# Values estimated by a neural network for possibly hypothetical materials (not calculations)

[ML-r2SCAN] rhombohedral AuGa2Te4 (space group #166): estimated bandgap = 0.0 eV